Values estimated by a neural network (not calculations).

Within ML-HSE06 hybrid DFT, Ag2ZnBiF7 [Imm2] is found to have an electronic permittivity of 2.72. lead tin oxide (PbSn₃O₈) [P3₂21, no. 154] was studied in ML-HSE06 hybrid DFT, where its electronic permittivity equals 3.33. Within ML-r2SCANh, Y₆AgGe₂S₁₄ [P1, no. 1] is found to have an electronic permittivity of 7.40. Within ML-HSE06 hybrid DFT, C₂₂H₂₄O₂ [P1̄, no. 2] is found to have an electronic permittivity of 2.84. calcium magnesium titanium oxide (CaMgTi₂O₆) [P4₂mc, no. 105] was studied in ML-r2SCAN meta-GGA, where its electronic permittivity equals 5.40. sodium lithium zinc sulfide (NaLi₅Zn₃S₆) [P31m, no. 157] was studied in ML-r2SCAN meta-GGA, where its electronic permittivity equals 4.46. Within ML-r2SCAN meta-GGA, ordered Cs₂.₂₅Li₀.₇₅PaF₈ [C2/c, no. 15] is found to have an electronic permittivity of 2.27. ordered Mg₀.₂₅Cd₀.₂₅Hg₀.₅Te [I4̄, no. 82] was studied in ML-r2SCAN meta-GGA, where its electronic permittivity by r2SCAN equals 8.8.